Properties predicted by machine learning (not simulated directly)

According to ML-r2SCAN, quasi-harmonic to first order, Ra2Te2O4(O2) (P4/mmm) has a r2SCAN-calculated average linear thermal expansivity at T = 300 K of 18.8 ×10⁻⁶ K⁻¹.